Surrogate-model predictions

We ran ML-predicted r2SCAN+rVV10 on cubic CoSi (100)/cuprite Cu2O (111) (remark: this method failed a lab check: work of separation) and found that its ideal work of separation is 2.19 J/m². When hexagonal Ni3N (11-21)/hexagonal WC (10-10) is calculated with ML-predicted r2SCAN+rVV10, the ideal work of separation is 4.12 J/m².